NbB on In2AsP(001) by ML-r²SCAN -> interfacial energy per unit area (γ_int) 1.22 J/m2